Compound & Space group & Method & Elastic stiffness constant C13 [GPa] \\
\hline
SeSnTl & Pca21 & ML-DFT (r2SCAN) & 20 \\
Sc6Se12Ti & R-3 & ML-r²SCAN+U & 46 \\
Fe3MnP4Sr2 & P-4m2 & ML-DFT (r2SCAN) & 43 \\
AlAs6Nb3O24 & R3 & ML-DFT (r2SCAN) & 34 \\
PtAl4Ge & P4/mmm & ML-DFT (r2SCAN) & 79 \\
Ir3LiO6 & Pnnm & ML-DFT (r2SCAN) & 161 \\
RhSiSr & Pnma & ML-DFT (r2SCAN) & 35 \\
AsGe2Pd7 & I4/mmm & ML-DFT (r2SCAN) & 133 \\
KCo6Sn4Rh6Au4 & Cc & ML-DFT (r2SCAN) & 79 \\
As9In9RbSrTe3Y & I-4m2 & ML-r²SCAN+rVV10 & 27 \\
CuIr2Sc4 & R-3m & ML-DFT (r2SCAN) & 96 \\
PrAuGa & P-62m & ML-DFT (r2SCAN) & 74 \\